Provenance: each value below was estimated by a machine-learned model emulating the named method, and none was calculated or measured. Some random noise has been added.

Next is a pair made of a missing oxygen atom and sodium at the titanium position (v_O–Na_Ti) in anatase titanium dioxide, where ML-HSE puts the binding energy E_b (neutral pair from neutral constituents, > 0 is attractive) at 5.6 eV.
Going by ML-HSE, the pairing energy (neutral pair from neutral constituents, energy released on pairing) for Br_{O}-Feᵢ in bromellite (BeO) should be -1.0 eV.
For Bi(0001) in contact with Ta-ended Ta2AlC(0001) across an interface containing 4.1 atoms of nitrogen per square nanometre (remark: this method has passed no lab check, and failed one on pairs that react), the relaxed separation work expected from ML-r²SCAN+rVV10 is 1.2 J m⁻².
System: the Na_i–V_Sc pair in cubic Sc2O3; functional: ML-HSE; binding energy for neutral pair from neutral constituents (positive means attraction): 6.93 eV.
The ML-r²SCAN value of the interface segregation energy (referenced to the dopant inside the semiconductor, negative if the best interface site attracts it) for a single nitrogen atom replacing Si in the interfacial region of VGe2/Si(110) (remark: an idealized interface) is about -2.07 eV.
The ML-r²SCAN data give the relaxed work of adhesion for the Rh(111)/β-gallia-structured Ga2O3(010) boundary decorated with 5.8 atoms/nm² of sulfur (remark: not checked against measurements) as about 0.2 J m⁻².
ML-r²SCAN+rVV10 puts the work of separation (relaxed separated slabs minus the joined interface, per unit area, with the impurity on its preferred side) for a layer of Ru(0001) on a substrate of ZrC(110) with 8.0e14 atoms/cm² of phosphorus sandwiched between them (remark: this method has passed no lab check, and failed one on pairs that react) at 3.30 J m⁻².
Estimated binding energy (positive if they attract) (between neutral defects) for interstitial Al next to interstitial H in alpha-quartz GeO2 (P3121) (ML-HSE): about 1.68 eV.
Next is V_O–S_i in bixbyite diindium trioxide, where ML-HSE puts the E_bind (neutral defects, positive if bound) at 5.07 eV.
The entry for the Ti interstitial paired with a substitutional Ni impurity at the Al site (Ti$_{i}$–Ni$_{Al}$) in AlAs records the ML-HSE pairing energy for neutral defects (positive if bound) as 2.2 eV.
ML-r²SCAN | an interface holding 4.0 atoms/nm² of boron between Mg(0001) and Ti-ended Ti2AlN(0001) (remark: not checked against measurements) | film-substrate work of separation (including relaxation, with the impurity remaining on the surface where it is more stable) | 3.04 J m⁻²
ML-HSE E_bind (isolated defects minus complex) for neutral defects for a complex of the Hf interstitial and Au at a substitutional site in α-Ge: about 2.0 eV.
With exchange and correlation described by ML-HSE, the binding energy (> 0 is attractive) for neutral pair from neutral constituents for interstitial Li next to interstitial Zn in diamond cubic Si (Fd-3m) is about 1.2 eV.
